Estimates, from a fitted model

Columns: ML-estimated band gap [eV]; ML-estimated enthalpy of formation from the elements [eV/atom]; ML-estimated volume per atom [Å³]; ML-estimated thermal conductivity [W/mK]; ML-estimated θ_D [K]
La2ZnS4 = 2.7 -2.04 23.2 1.38 282
Ba0.3Eu0.7O = 1.3 -3.11 18.04 1.83 320
BBa2VN4 = 2.2 -1.20 15.65 3.47 343
FeTeSe2 = 0.75 -0.25 22.3 1.77 222
Ho4Ti(SO)4 = 1.0 -3.03 17.08 1.76 328
Cs4PdRuCl12 = 1.4 -1.47 29.9 0.65 134
Rb2Pt(BrO3)6 [R-3] = 2.7 -0.32 15.89 1.25 213
K2NaIn3Se6 = 2.5 -1.02 29.0 1.09 180
Na0.1Li0.9CaAl3N4 = 4.2 -1.39 11.15 4.93 734
K4(ZrS5)3 = 2.4 -1.30 24.5 1.85 258
KSb0.94As0.06 = 0.8 -0.44 37.8 0.82 160
Nd3Fe0.8Co0.2O6 = 2.6 -3.22 14.21 2.41 397
La0.8B0.2PO4 = 7.6 -3.25 12.71 3.39 485
CuSnSbSe3 = 0.8 -0.32 25.3 0.78 198
In3AgSb2Se2 = 0.34 -0.30 30.5 1.59 187
Si4Se3I2 = 1.9 -0.33 29.3 2.02 173
La0.45Sc0.55H3 = 2.1 -0.56 9.38 4.54 502
BiLiSe2 = 0.21 -0.73 24.1 0.81 204
orthorhombic K2SnP2 [Ibam] = 1.7 -0.49 30.8 1.72 219
Rb8Cd2Te3Br24 = 2.3 -1.22 35.0 0.325 133
CsPb0.62Sn0.38I3 = 1.4 -1.06 46.5 0.272 113
Rb3Li9P4S15.5Se0.5 = 3.4 -1.14 22.0 1.16 274
Gd0.2Nd0.8In3S6 = 1.2 -1.16 22.1 0.93 269
CaSm2Te4 = 1.3 -1.68 34.4 1.23 184
Ga5.82Ge0.18Te10Pb = 1.0 -0.46 31.6 0.90 179
NiBiSbO4 = 2.5 -1.36 14.71 1.73 262
Al2.1Ga0.9Si0.0003N3 = 5.0 -1.37 10.73 29.6 812
Sr2SnSe4 = 1.9 -1.49 30.1 0.94 196
BaCuBiS3 = 1.3 -1.07 24.5 0.53 224
DyIr4In2Ge4 = 0.33 -0.57 18.07 2.75 278
orthorhombic SnAl0.94In0.06BO4 [Pnma] = 3.6 -2.55 11.46 3.47 474
CaBe0.1Hg0.9GeSe4 = 2.2 -0.86 26.1 0.57 188